Estimated by a model fitted to DFT

compound, case, theory, binding energy associated with v_Zr(-1) + v_Zr(0) → v_Zr–v_Zr(-1) [eV]
monoclinic ZrO2, vacancy on the Zr sublattice adjacent to a vacancy on the Zr sublattice, surrogate HSE06, 1.31